Estimates for ideal, clean interfaces

Compound	Theory	Remark	W_sep [J m-2]
Pd(111) on Zr-ended SrZrO3(010) (orthorhombic perovskite structure)	ML-predicted r²SCAN+rVV10	this method failed a lab check: a work of adhesion's change between two substrates	1.44
cubic Mo₃Si(110)/tetragonal MoSi₂(001) interface	ML-predicted r²SCAN+rVV10	-	4.74